Estimates for ideal, clean interfaces

[surrogate r²SCAN+rVV10] rhombohedral Th₃N₄(0001) with a cubic Li₂Te(111) overlayer: work of separation = 0.6 J/m²
[surrogate r²SCAN+rVV10] orthorhombic Gd₃GaO₆(110) with a WC-type ZrTe(101̄0) overlayer (remark: this method failed a lab check: work of separation): work of separation = 0.4 J/m²